Machine-learning estimates for materials that may not exist (not simulated directly)

Compound  Symmetry  Theory  Interband ε2 (1.5 eV)
V2Pd8Ga  C2/m  ML-r²SCAN  39